Surrogate-model predictions

Formula	Theory	Ideal work of separation [J/m^2]
P6/mmm VB2 (10-11)/P63/mmc PtSn (10-10) interface	ML-estimated r2SCAN+rVV10	1.58